Values estimated by a neural network:

- EuAg (No. 63): ML-r2SCAN universal anisotropy index 0.52
- C16H30Cl4O2Se2 (No. 119): ML-r2SCAN+SOC valence spin splitting 0.23 meV
- Y2Ga3Ag (Cm): ML-r2SCAN universal anisotropy index 0.261
- WRh2Cu (No. 123): ML-r2SCAN interband ε2 (0.75 eV) 37.4
- Cs2FrAlH6 (Fm-3m): ML-r2SCAN+SOC valence spin splitting 0.00 meV
- Ti24Mn16Fe5Ag15 (Cmcm): ML-r2SCAN elastic constant (C12) 66 GPa
- K2Ti6O13 (C2/m): ML-r2SCAN highest phonon frequency 950 cm-1
- GaAlVF6 (No. 149): ML-r2SCAN+U hole mass (along c) 30 m_e